At the ML-r2SCAN level, Rh2NiAl [P4/mmm, no. 123] shows a plasma frequency of 4.71 eV.

According to ML-r2SCAN, La2Ag2GeSb3Pb4O18 [Cmcm, no. 63] has a plasma frequency of 1.20 eV.

At the ML-r2SCAN+rVV10 level, Hg3Bi2P4 [Cc] shows a plasma frequency of 1.41 eV.

According to ML-r2SCAN, Mg24Sc5CuAg9 [P3m1, no. 156] has a plasma frequency of 3.27 eV.